Machine-learning estimates for materials that may not exist

When the point defect V$_\text{Sb}$ in HgSb$_2$Se$_4$ (space group No. 12) (at the allowed chemical potentials that minimize its formation energy) is calculated with ML-r2SCAN+rVV10 with HSE06 band edges (remark: further charges may be stable), the energy of defect formation with the Fermi level at the gap centre is 0.62 eV.
We ran ML-r2SCAN+rVV10 with HSE06 band edges on the point defect Cd$_\text{Mg}$ in ordered Mg$_{0.5}$Cd$_{0.5}$Te (space group No. 26) (at the allowed chemical potentials that minimize its formation energy) (remark: further charges may be stable) and found that its energy of defect formation with the Fermi level at the gap centre is -0.01 eV.
We ran ML-r2SCAN on a learned potential's paths on interstitial magnesium (Mg$_\text{i}$) diffusion in Ir$_6$Mg$_5$W (space group No. 71) (path: the easiest) and found that its barrier height for migration is 0.42 eV.
When AgGe$_2$Rh (space group No. 12) is calculated with ML-r2SCAN meta-GGA, the predicted bandgap energy is 0.00 eV.
When Cu-Mo-N-Zr glass (29 at.% Mo, 22 at.% N and 17 at.% Zr, balance Cu) is calculated with ML-r2SCAN meta-GGA (remark: a learned potential made the glass), the dens. is 8.10 g/cc.
When B$_5$GeSi (space group No. 8) is calculated with ML-r2SCAN+rVV10, the enthalpy of formation is -0.01 eV per atom.
When the (201) surface of GdLaFe2O6 (space group Pmc21) is calculated with ML-r2SCAN meta-GGA, the E$_{surf}$ is 1.24 J/m^2.
When the (011) surface of V3FeSi8H4O24 (space group P-1) is calculated with ML-r2SCAN meta-GGA, the ionization potential is 5.54 eV.
We ran ML-r2SCAN+rVV10 on CuPt$_2$S$_{13}$Sr$_3$ (space group No. 10) and found that its conduction-band effective mass is 5.0 m_e.
We ran ML-r2SCAN meta-GGA on AgPd$_4$S (space group No. 15) and found that its shear modulus G is 28.6 GPa.
When SiTiON glass (33 at.% Si, 3.3 at.% Ti, 45.9 at.% O and 17.8 at.% N) is calculated with ML-r2SCAN meta-GGA (remark: a learned potential made the glass), the formation energy per atom is -2.32 eV per atom.
When CaMgO$_8$Pd$_6$ (space group No. 147) is calculated with ML-vdW-DF-cx, the enthalpy of formation is -1.11 eV per atom.
When the point defect V$_\text{N}$[0] in BeHfN$_2$ (space group No. 122) (at the N-rich extreme) is calculated with ML-r2SCAN meta-GGA, the formation enthalpy is 4.25 eV.
When Ge$_2$Hg$_2$N$_2$O$_3$ (space group No. 36) is calculated with ML-DD-RSH-CAM with spin-orbit coupling, the predicted bandgap energy is 2.73 eV.
When Mg3AuAl (space group P21/m) is calculated with ML-r2SCAN meta-GGA, the predicted bandgap energy is 0.00 eV.
When the (001) surface of B$_2$FeMg$_2$Rh$_5$ (space group No. 127) is calculated with ML-r2SCAN meta-GGA, the E$_{surf}$ is 2.27 J/m^2.
We ran ML-r2SCAN+rVV10 on a (1 0 2)-oriented surface of LiHgSb2 (space group Pmmn, orthorhombic) and found that its vacuum work function is 4.40 eV.
When the hafnium–tin anti-site defect pair in HfO$_8$Sn$_3$ (space group No. 2) (charge: 0) is calculated with ML-r2SCAN meta-GGA, the energy cost of swapping two nearby atoms is -0.09 eV.
When the (201) surface of Co4BeSi8 (space group Cmmm) is calculated with ML-r2SCAN meta-GGA, the E$_{surf}$ is 1.57 J/m^2.
When Au$_3$I$_8$K$_3$ (space group No. 15) is calculated with ML-HSE06 hybrid DFT, the predicted bandgap energy is 1.10 eV.
When F$_6$TiV (space group No. 225) is calculated with ML-r2SCAN+U, the predicted bandgap energy is 0.69 eV.
We ran ML-r2SCAN meta-GGA on the (130) surface of Cu$_3$GaTi (space group No. 63) and found that its E$_{surf}$ is 1.73 J/m^2.
We ran ML-r2SCAN+rVV10 with HSE06 band edges on rock salt-structured NaF(110) covered by Pb(001) and found that its E$_c$ − E$_F$ at the interface is 3.68 eV.
When Mg2IrCu (space group Fm-3m) is calculated with ML-r2SCAN meta-GGA, the shear modulus G is 42.7 GPa.